ML estimates for possibly hypothetical materials (not simulated directly)

Formula  Symmetry  Theory  Δn at 589 nm
Ni2CO4  Fddd  ML-r2SCAN+U shifted to the HSE06 gap  0.165
Mg5Sc3Ge3Rh3O20  C2/m  ML-r2SCAN shifted to the HSE06 gap  0.105
V4LaO8  C2/m  ML-r2SCAN+U shifted to the HSE06 gap  0.98
ScMn2SbO6  P1  ML-r2SCAN shifted to the HSE06 gap  0.036
IrCu3Np2Mg2S8  C2/c  ML-r2SCAN shifted to the HSE06 gap  0.59
NiMgSi2O6  C2/c  ML-r2SCAN+U shifted to the HSE06 gap  0.0241
perovskite TcCaO3  -  ML-r2SCAN shifted to the HSE06 gap  0.055
Sr3P2H4  P2_1/m  ML-r2SCAN shifted to the HSE06 gap  0.157
BiSr3NaO6  R-3c  ML-r2SCAN shifted to the HSE06 gap  0.0164
Ca8BaAs6  R-3  ML-r2SCAN+rVV10 shifted to the HSE06 gap  0.128
RuMoSr4O8  Cmmm  ML-r2SCAN+U shifted to the HSE06 gap  0.60
ordered GdYSi0.5Ge0.5S5  Pbam  ML-r2SCAN shifted to the HSE06 gap  0.054